Machine-learning estimates, not calculations

anatase TiO2 (I41/amd), interstitial C next to interstitial Na | estimated HSE06 (remark: shallow levels aren't counted) | +3/+2 thermodynamic level (from VBM): 3.27 eV
α-quartz SiO2, Ga at a site normally held by Si and Be substituting for Si side by side | surrogate HSE06 (remark: shallow levels aren't counted) | thermodynamic charge transition level (+1/0) from the valence band: 0.27 eV
β-Ga2O3, nearest-neighbour pair of the Fe_Ga substitutional defect and C occupying one O site | ML-HSE06 (remark: shallow levels aren't counted) | transition level above valence band (+3/0): 2.5 eV
diamond, Zn-on-C substitution immediately neighbouring one N atom in place of a host C atom | surrogate HSE06 (remark: shallow levels aren't counted) | transition level above valence band (+1/0): 0.74 eV
beta-Si3N4, Lu_Si-O_N pair | ML-HSE06 (remark: shallow levels aren't counted) | transition level above valence band (0/-2): 4.69 eV
monoclinic HfO2 (P21/c), Nb-on-Hf substitution as a nearest neighbour of an interstitial Cu atom | estimated HSE06 (remark: shallow levels aren't counted) | transition level above valence band (+3/+2): 2.08 eV
zircon-type ZrSiO4, interstitial Li immediately neighbouring In on the Zr sublattice | ML-estimated HSE06 (remark: shallow levels aren't counted) | (+1/0) level measured from the valence band maximum: 0.12 eV
cubic BAs (F-43m), Si at a B site paired with W on the B site | ML-estimated HSE06 (remark: shallow levels aren't counted) | ε(+1/0) − E_V: 1.64 eV
bulk 2H-WS2, complex of an In_W substitution and a Cr_i interstitial | ML-predicted HSE06 (remark: shallow levels aren't counted) | ε(0/-1) referenced to the valence band edge: 1.37 eV
sinoite (Si2N2O), nearest-neighbor pair of Re on the Si site and P on the Si site | estimated HSE06 (remark: shallow levels aren't counted) | +3/+2 level, VBM-referenced: 0.25 eV
wurtzite AlN, 1NN complex of the Li_Al substitutional defect with Mn at a site normally held by Al | ML-HSE06 (remark: shallow levels aren't counted) | (-2/-3) level measured from the valence band maximum: 3.7 eV
wurtzite GaN, Cr_i defect and the Li-on-Ga substitution on neighbouring sites | surrogate HSE06 (remark: shallow levels aren't counted) | +1/0 level relative to the VBM: 1.36 eV
zinc-blende GaP (F-43m), S_P-V_P pair | estimated HSE06 (remark: shallow levels aren't counted) | thermodynamic 0/-1 level above the valence band: 1.73 eV
alpha-Al2O3, Ga occupying one Al site immediately neighbouring interstitial N | ML-predicted HSE06 (remark: shallow levels aren't counted) | transition level above valence band (-1/-3): 7.72 eV
zinc-blende SiGe, one Li atom in an interstitial position directly beside P substituting for Ge, an ordered alloy | ML-predicted HSE06 (remark: shallow levels aren't counted) | ε(+2/0) − E_V: 0.79 eV
3C-SiC, single Cr interstitial directly beside a single Bi atom replacing C | estimated HSE06 (remark: shallow levels aren't counted) | position of the +1/0 level above the VBM: 2.04 eV